Machine-learning estimates, not calculations

crystal & functional & separation work [J m-2] \\
\hline
Pnma Ba3GeO(010) on I41/a CaMoO4(001) & ML-r²SCAN+rVV10 & 0.95 \\